Rough figures, taken from calculations and perturbed at random.

The approximate HSE06 hybrid DFT number for the binding energy Eb for neutral pair from neutral constituents (energy released on pairing) of the Al-O pair (Al_{Ga}–Oᵢ) in β-Ga₂O₃ (#12) is 0.09 eV.
Estimated binding energy Eb for neutral pair from neutral constituents (energy released on pairing) for the Ca-Ga pair (Ca_{Al}–Ga_{Al}) in sapphire (Al₂O₃) (approximate HSE06 hybrid DFT): 0.0 eV.
Based on approximate HSE06 hybrid DFT, the binding energy Eb for neutral pair from neutral constituents (energy released on pairing) for the N-F pair (N_{Si}–Fᵢ) in Si is estimated at about 2.49 eV.
The value we adopt for the approximate HSE06 hybrid DFT binding energy Eb for neutral pair from neutral constituents (energy released on pairing) of the In-K pair (In_{Sn}–K_{Sn}) in α-SnO is 0.0 eV.
With approximate HSE06 hybrid DFT, the binding energy Eb for neutral pair from neutral constituents (energy released on pairing) for the Al-La pair (Al_{Zr}–La_{Zr}) in monoclinic ordered Hf₀.₅Zr₀.₅O₂ (#7, ordered arrangement of the alloy atoms) (remark: the host may rearrange around Al_Zr–La_Zr(0)) is about 1.26 eV.
Q: What is the approximate HSE06 hybrid DFT binding energy Eb for neutral pair from neutral constituents (energy released on pairing) for the In-Te pair (In_{Ga}–Te_{As}) in GaAs? A: about 0.0 eV.
